Calculated results with some random noise added

With approximate HSE06, we obtain for a complex of a Nb_Hf substitution and an O_i interstitial in monoclinic HfO2 an association energy for Nb_Hf(+1) + O_i(-2) → Nb_Hf–O_i(-1) of 0.77 eV.
With approximate HSE06, we obtain for the Si_Ga-F_i pair in wurtzite GaN (remark: F_i can rearrange into a lower defect) a binding energy (positive if they attract) (Fermi level at the conduction band's bottom) of 0.47 eV.
With approximate HSE06, we obtain for Mg on Al's site next to a vacancy of Al in α-Al2O3 (remark: Mg_Al–v_Al(-4) may not be converged; Mg_Al–v_Al can rearrange into a lower defect; v_Al can rearrange into a lower defect) a binding energy at E_F = mid-gap of -1.23 eV.
With approximate HSE06, we obtain for the Au_Si-Na_i complex in diamond cubic Si a fixed-charge binding energy for Au_Si(-1) + Na_i(+1) + 2 e⁻ → Au_Si–Na_i(-2) of 0.98 eV.